# ML estimates for materials that may not exist (not calculations)

When the AlAs<sub>0.125</sub>P<sub>0.75</sub>Sb<sub>0.125</sub>–Si<sub>1−x</sub>Ge<sub>x</sub> (x = 0.78125) heterointerface on a (001) Ge substrate is calculated with ML-HSE06 + spin-orbit coupling (remark: this method failed a lab check), the electron barrier from the first layer into the second is 0.32 eV.

When the (24-1) surface of Ti2TaN2 (space group C2/m) is calculated with ML-DFT-r2SCAN, the work function is 3.21 eV.

When Al0.5625Ga0.4375As0.75P0.25/In0.5Ga0.5As0.1875P0.8125 on GaAs0.1875P0.8125(001) is calculated with ML-HSE06 + spin-orbit coupling (remark: this method failed a lab check), the electron barrier from the first layer into the second is 0.06 eV.

When the KLuGeS<sub>4</sub>(001) surface (space group P2<sub>1</sub>, #4) is calculated with ML-DFT-r2SCAN, the surface energy is 0.17 J/m2.